Machine-learning estimates, not calculations

compound, method, remark, separation work [J/m2]
hexagonal Ti(0001) with a monoclinic NbAs2(20-1) overlayer, ML-estimated r2SCAN+rVV10, -, 3.98
antifluorite Na2O(111) with a trigonal CaIr2P2(0001) overlayer, ML-estimated r2SCAN+rVV10, -, 0.72
hexagonal NbN(10-10) with a rutile RuO2(110) overlayer, ML-estimated r2SCAN+rVV10, -, 1.55
cubic Pd13Te3(100) with a cubic NbC(100) overlayer, ML-estimated r2SCAN+rVV10, -, 2.87
hexagonal Pd2Ge(11-21) with an orthorhombic RuB2(001) overlayer, ML-estimated r2SCAN+rVV10, -, 3.34
rhombohedral KErTe2(10-14) with a hexagonal Pr(0001) overlayer, ML-estimated r2SCAN+rVV10, this method failed a lab check: work of separation, 1.23
tetragonal CoPt(001) with a tetragonal MoSi2(110) overlayer, ML-estimated r2SCAN+rVV10, -, 4.39
Fm-3m Ag(100) on Pm-3m LaPb3(110), ML-estimated r2SCAN+rVV10, -, 1.44